Compound  Theory  Remark  Gravimetric density [g/cc]
amorphous C43Sr39B18 oxide  ML-r2SCAN+rVV10  a learned potential made the glass  3.7
glassy Si0.61K0.16Mg0.16Ge0.07O1.6  ML-r2SCAN+rVV10  a learned potential made the glass  2.5
amorphous Ge67Nb33  ML-DFT (r2SCAN)  a learned potential made the glass  7.0
amorphous Hf51Y49 oxide  ML-r2SCAN+rVV10  a learned potential made the glass  7.4